crystal; symmetry; theory; resistivity times mean free path along best axis [×10⁻¹⁶ Ω m²]
YNi₄Ga₈; I4/mmm, #139; ML-r2SCAN meta-GGA; 14.1
Hf₁₄AlSn; Amm2, #38; ML-r2SCAN meta-GGA; 22.2
V6C4Ga; Cmcm; ML-r2SCAN meta-GGA; 13.3
Hf₃Zr₃Al₅Ir₇Pt; Amm2, #38; ML-r2SCAN meta-GGA; 12.8
Hf₆Tc₂AsC₆; Pca2₁, #29; ML-r2SCAN meta-GGA; 23.8
Nb₄Ni₂CN; P3̄m1, #164; ML-r2SCAN meta-GGA; 12.1
Sc₃Hf₅As₈; R3̄m, #166; ML-r2SCAN meta-GGA; 14.7
Ti₂IrZn₃; P4/mmm, #123; ML-r2SCAN meta-GGA; 12.8